Machine-learning estimates, not calculations

Compound, Symmetry, System, Functional, Remark, Result
beta-Ga2O3, C2/m, Se on O's site next to Zr on Ga's site, ML-HSE06, shallow levels aren't counted, E(+3/+1) - E_VBM 1.13 eV
cubic boron arsenide, -, Cl(As)-Cuᵢ complex, ML-HSE06, -, pair binding energy for Cl(As)× + Cuᵢ• -> (Cl(As)–Cuᵢ)• (> 0 is attractive) 0.83 eV
monoclinic hafnium oxide, -, As(O)-Fᵢ complex, estimated HSE06, -, pair binding energy for As(O)••• + Fᵢ′ -> (As(O)–Fᵢ)•• (> 0 is attractive) 2.28 eV
HZO (HfZrO₄), "Pc, No. 7", "In(Zr)-W(Zr) complex, ordered alloy phase", ML-estimated HSE06, -, pair binding energy for In(Zr)× + W(Zr)•• -> (In(Zr)–W(Zr))•• (> 0 is attractive) 0.18 eV
α-quartz SiO2, P3221, Ba on Si's site next to Zr on Si's site, ML-predicted HSE06, shallow levels aren't counted, E(−1/−2) - E_VBM 3.63 eV
monoclinic zirconia, "P2₁/c, No. 14", Mnᵢ-Niᵢ complex, ML-estimated HSE06, -, pair binding energy for Mnᵢ• + Niᵢ× -> (Mnᵢ–Niᵢ)• (> 0 is attractive) 0.52 eV
α-alumina, "R3̄c, No. 167", B(Al)-Ca(Al) complex, ML-predicted HSE06, shallow levels aren't counted, E(+1/0) - E_VBM 0.88 eV
zinc-blende indium phosphide, -, S(P)-Crᵢ complex, ML-HSE06, shallow levels aren't counted, E(+2/+1) - E_VBM 0.6 eV
diamond cubic Si, Fd-3m, Pt on Si's site next to interstitial K, ML-predicted HSE06, shallow levels aren't counted, E(+1/0) - E_VBM 0.53 eV
IGZO (InGaZnO₄), "P2/m, No. 10", "Al(Zn)-Re(Zn) complex, ordered alloy phase", estimated HSE06, -, pair binding energy for Al(Zn)• + Re(Zn)••• -> (Al(Zn)–Re(Zn))•••• (> 0 is attractive) -0.9 eV
wurtzite GaN, P63mc, Sn on Ga's site next to Zr on Ga's site, ML-predicted HSE06, -, "pair binding energy for p-type limit, E_F = E_v (> 0 is attractive) -0.45 eV"
4H-SiC, P63mc, Sb on C's site next to Sc on Si's site, ML-predicted HSE06, -, "pair binding energy for n-type limit, E_F = E_c (> 0 is attractive) 0.64 eV"
hexagonal lanthanum oxide, -, Br(O)-Ti(La) complex, estimated HSE06, -, pair binding energy for Br(O)• + Ti(La)• -> (Br(O)–Ti(La))•• (> 0 is attractive) 0.66 eV
wurtzite zinc oxide, "P6₃mc, No. 186", F(O)-Hf(Zn) complex, ML-HSE06, -, pair binding energy for F(O)• + Hf(Zn)•• -> (F(O)–Hf(Zn))••• (> 0 is attractive) -1.19 eV
wurtzite AlN, P63mc, Nb on Al's site next to Sn on Al's site, ML-estimated HSE06, shallow levels aren't counted, E(0/−1) - E_VBM 4.32 eV
rutile germanium dioxide, -, Al(Ge)-Ta(Ge) complex, ML-HSE06, -, pair binding energy for neutral pair from neutral constituents (> 0 is attractive) 3.99 eV
ZnS, F-43m, "Si migration by the interstitial mechanism, zinc-blende, charge 0", ML-r²SCAN, -, migration barrier 0.8 eV
carbon (C), "Fd3̄m, No. 227", Cl(C)-Si(C) complex, ML-estimated HSE06, -, "pair binding energy for n-type limit, E_F = E_c (> 0 is attractive) 0.94 eV"
TiO2, P42/mnm, "F migration by the vacancy mechanism, rutile, on O's site, paired with a vacancy of O, charge +3", surrogate r²SCAN, -, migration barrier 1.03 eV
zinc-blende ZnSe, -, B on Zn's site next to B on Zn's site, estimated HSE06, -, pair binding energy for B(Zn)′ + B(Zn)• -> (B(Zn)–B(Zn))× (> 0 is attractive) 0.99 eV
zinc-blende GaAs, F-43m, interstitial Cl next to interstitial H, estimated HSE06, shallow levels aren't counted, E(+2/0) - E_VBM 0.2 eV
bcc molybdenum, -, vacancy-assisted diffusion of substitutional selenium on molybdenum sites, surrogate r²SCAN, -, migration barrier 1.65 eV
beta-silicon nitride, -, Beᵢ-Liᵢ complex, ML-estimated HSE06, -, pair binding energy for Beᵢ× + Liᵢ• -> (Beᵢ–Liᵢ)• (> 0 is attractive) 0.76 eV
2H-MoS2, P63/mmc, Ca on Mo's site next to interstitial Li, ML-predicted HSE06, shallow levels aren't counted, E(0/−1) - E_VBM 0.18 eV